Learned estimates of DFT results for materials that may not exist (not first-principles results):

[ML-r2SCAN] Ca2Ga5Ge4Mg2 [P-1]: modulus of elasticity in shear = 26.7 GPa